amorphous Hf64Zr24Al12 oxynitride with 13% N was studied in ML-r2SCAN+rVV10 (remark: a learned potential made the glass), where its gravimetric density equals 8.1 g/cm3.

PtSn on Ge(001) was studied in ML-r2SCAN with HSE06 band edges (remark: this method failed a lab check), where its n-SBH equals 0.7 eV.

Within ML-r2SCAN, amorphous Fe72B8Zr15Ta5 (remark: a learned potential made the glass; the modulus is about 15% above a fully relaxed glass's) is found to have a modulus of elasticity of 128 GPa.

Within ML-r2SCAN+rVV10 with HSE06 band edges, the sinoite-type Si2N2O(110)/RuAl(110) interface is found to have an n-SBH of 4.1 eV.